Surrogate-model predictions

GaAs, diffusion of the Si$_{\mathrm{As}}$-V$_{\mathrm{As}}$ complex, neutral charge state; ML-HSE06 hybrid DFT; migration barrier: 2.58 eV
CuAu-I ordered In$_{0.5}$Ga$_{0.5}$As, pair made of B at the In position and Li at the Ga position, long-range-ordered alloy; surrogate HSE06 hybrid DFT; pair binding energy (positive means attraction) for B$_{\mathrm{In}}^{0}$ + Li$_{\mathrm{Ga}}^{0}$ ⇌ (B$_{\mathrm{In}}$-Li$_{\mathrm{Ga}}$)$^{0}$: 0.27 eV
CdTe, diffusion of the S$_{\mathrm{Te}}$-V$_{\mathrm{Te}}$ complex, 1+ charge state; estimated r2SCAN meta-GGA; migration barrier: 1.41 eV
β-SiC, pair made of N at the Si position and a Li interstitial defect; ML-estimated HSE06 hybrid DFT; pair binding energy (positive means attraction) for neutral pair from neutral constituents: 1.1 eV
AlN, pair made of S at the N position and Ta at the Al position; ML-HSE06 hybrid DFT; pair binding energy (positive means attraction) for S$_{\mathrm{N}}^{0}$ + Ta$_{\mathrm{Al}}^{-1}$ ⇌ (S$_{\mathrm{N}}$-Ta$_{\mathrm{Al}}$)$^{-1}$: 1.71 eV
argutite (GeO$_2$), pair made of Zr at the Ge position and a K interstitial defect; estimated HSE06 hybrid DFT; pair binding energy (positive means attraction) for Fermi energy at the conduction band edge: 0.13 eV
baddeleyite-type HfO$_2$, pair made of Al at the Hf position and Li at the Hf position; ML-predicted HSE06 hybrid DFT; pair binding energy (positive means attraction) for Al$_{\mathrm{Hf}}^{0}$ + Li$_{\mathrm{Hf}}^{+1}$ ⇌ (Al$_{\mathrm{Hf}}$-Li$_{\mathrm{Hf}}$)$^{+1}$: 1.22 eV
monoclinic ZrO$_2$, diffusion of the N$_{\mathrm{O}}$-V$_{\mathrm{O}}$ complex, 3+ charge state; ML-predicted HSE06 hybrid DFT; migration barrier: 1.92 eV
GaP, diffusion of the As$_{\mathrm{P}}$-V$_{\mathrm{P}}$ complex, 1- charge state; ML-estimated r2SCAN meta-GGA; migration barrier: 2.74 eV
anatase (TiO$_2$), pair made of Ba at the Ti position and Sr at the Ti position; surrogate HSE06 hybrid DFT (remark: shallow levels aren't counted); transition level (0/-2) above E$_v$: 1.51 eV
cuprite Cu$_2$O, migration of the Bi interstitial, 3+ charge state; surrogate r2SCAN meta-GGA; migration barrier: 0.85 eV
InP, pair made of As at the In position and a vacancy on the In sublattice; estimated HSE06 hybrid DFT (remark: shallow levels aren't counted); donor level (+1/0) above E$_v$: 0.26 eV
diamond-cubic Ge (Fd-3m), C on Ge's site next to interstitial Ge; estimated HSE06 hybrid DFT (remark: shallow levels aren't counted); transition level (+2/0) above E$_v$: 0.26 eV
ordered Hf$_{0.5}$Zr$_{0.5}$O$_2$ (Pc, #7), pair made of La at the Zr position and a vacancy on the Hf sublattice, long-range-ordered alloy; ML-HSE06 hybrid DFT; pair binding energy (positive means attraction) for La$_{\mathrm{Zr}}^{-1}$ + V$_{\mathrm{Hf}}^{0}$ ⇌ (La$_{\mathrm{Zr}}$-V$_{\mathrm{Hf}}$)$^{-1}$: 1.01 eV
α-Al$_2$O$_3$ (R$\bar{3}$c, #167), pair made of Ga at the O position and a Cu interstitial defect; ML-HSE06 hybrid DFT; pair binding energy (positive means attraction) for Ga$_{\mathrm{O}}^{+3}$ + Cu$_{\mathrm{i}}^{+2}$ ⇌ (Ga$_{\mathrm{O}}$-Cu$_{\mathrm{i}}$)$^{+5}$: -1.39 eV
β-Ga$_2$O$_3$ (C2/m, #12), pair made of B at the Ga position and F at the O position; surrogate HSE06 hybrid DFT; pair binding energy (positive means attraction) for B$_{\mathrm{Ga}}^{0}$ + F$_{\mathrm{O}}^{+1}$ ⇌ (B$_{\mathrm{Ga}}$-F$_{\mathrm{O}}$)$^{+1}$: 0.49 eV
2H-MoS$_2$, pair made of Cl at the S position and O at the S position; surrogate HSE06 hybrid DFT; pair binding energy (positive means attraction) for Cl$_{\mathrm{S}}^{+1}$ + O$_{\mathrm{S}}^{0}$ ⇌ (Cl$_{\mathrm{S}}$-O$_{\mathrm{S}}$)$^{+1}$: 0.16 eV
InGaZnO$_4$ (P2/m, #10), pair made of As at the O position and an In antisite on the Zn site, long-range-ordered alloy; surrogate HSE06 hybrid DFT (remark: shallow levels aren't counted); double donor level (+2/+1) above E$_v$: 1.31 eV
Si, pair made of a Mn interstitial defect and a Si interstitial; estimated HSE06 hybrid DFT; pair binding energy (positive means attraction) for Fermi energy at the valence band edge: 0.58 eV
ZnO, pair made of F at the O position and a Li interstitial defect; ML-predicted HSE06 hybrid DFT; pair binding energy (positive means attraction) for neutral pair from neutral constituents: -0.54 eV
ZnSe, pair made of Re at the Zn position and Sn at the Zn position; surrogate HSE06 hybrid DFT; pair binding energy (positive means attraction) for Re$_{\mathrm{Zn}}^{+1}$ + Sn$_{\mathrm{Zn}}^{0}$ ⇌ (Re$_{\mathrm{Zn}}$-Sn$_{\mathrm{Zn}}$)$^{+1}$: 0.44 eV
ZnTe, pair made of Ge at the Zn position and a H interstitial defect; estimated HSE06 hybrid DFT; pair binding energy (positive means attraction) for neutral pair from neutral constituents: 1.48 eV
h-BN, pair made of a H interstitial defect and a K interstitial defect; estimated HSE06 hybrid DFT; pair binding energy (positive means attraction) for neutral pair from neutral constituents: 4.72 eV
zircon (ZrSiO$_4$), pair made of C at the Si position and a vacancy on the Si sublattice; ML-predicted HSE06 hybrid DFT (remark: shallow levels aren't counted); acceptor level (0/-1) above E$_v$: 2.27 eV
bixbyite Y$_2$O$_3$, pair made of Cu at the Y position and S at the O position; ML-HSE06 hybrid DFT; pair binding energy (positive means attraction) for Cu$_{\mathrm{Y}}^{-2}$ + S$_{\mathrm{O}}^{0}$ ⇌ (Cu$_{\mathrm{Y}}$-S$_{\mathrm{O}}$)$^{-2}$: 1.4 eV
wurtzite GaN (P63mc), F on N's site next to Te on N's site; estimated HSE06 hybrid DFT; pair binding energy (positive means attraction) for neutral pair from neutral constituents: 1 eV
C (Fd$\bar{3}$m, #227), pair made of a substitutional N atom and a Ni interstitial defect; estimated HSE06 hybrid DFT (remark: shallow levels aren't counted); donor level (+1/0) above E$_v$: 2.24 eV
sinoite (Si$_2$N$_2$O), pair made of Nb at the Si position and a Na interstitial defect; ML-estimated HSE06 hybrid DFT; pair binding energy (positive means attraction) for neutral pair from neutral constituents: 2.81 eV
2H-WSe$_2$ (P6$_3$/mmc, #194), pair made of B at the W position and a Co interstitial defect; surrogate HSE06 hybrid DFT; pair binding energy (positive means attraction) for neutral pair from neutral constituents: 1.98 eV
zinc blende Si$_{0.5}$Ge$_{0.5}$ (F$\bar{4}$3m, #216), pair made of La at the Ge position and vanadium at the Si position, long-range-ordered alloy; estimated HSE06 hybrid DFT; pair binding energy (positive means attraction) for Fermi energy at the valence band edge: 0.63 eV
bixbyite In$_2$O$_3$ (Ia$\bar{3}$, #206), pair made of Ca at the In position and Ti at the In position; estimated HSE06 hybrid DFT; pair binding energy (positive means attraction) for neutral pair from neutral constituents: 2.56 eV
rhombohedral LaAlO$_3$, pair made of C at the O position and Li at the La position; surrogate HSE06 hybrid DFT; pair binding energy (positive means attraction) for C$_{\mathrm{O}}^{+4}$ + Li$_{\mathrm{La}}^{-2}$ ⇌ (C$_{\mathrm{O}}$-Li$_{\mathrm{La}}$)$^{+2}$: 3.05 eV